Estimates for ideal, clean interfaces

formula & method & remark & work of separation [J/m²] \\
\hline
Im-3m W(100) on Fm-3m NiSi2(110) & ML-estimated r²SCAN+rVV10 & - & 4.44 \\
orthorhombic BaTiO₃(100) covered by Ti₃Al(0001) & ML-estimated r²SCAN+rVV10 & this method failed a lab check: work of separation & 2.82 \\
Te₂SO₇(110) covered by IrO₂(101) & ML-estimated r²SCAN+rVV10 & this method failed a lab check: work of separation & 1.12 \\
NiSb(101̄0) covered by TaAs(001) & ML-estimated r²SCAN+rVV10 & - & 2.55 \\
NdSb(100) covered by YZn(111) & ML-estimated r²SCAN+rVV10 & - & 1.63 \\
ScSe(100) covered by IrO₂(110) & ML-estimated r²SCAN+rVV10 & - & 3.56 \\
ThGe(100) covered by YMg(100) & ML-estimated r²SCAN+rVV10 & - & 1.98 \\
Ge(111) covered by Pd₃Te₂(110) & ML-estimated r²SCAN+rVV10 & this method failed a lab check: work of separation & 1.8 \\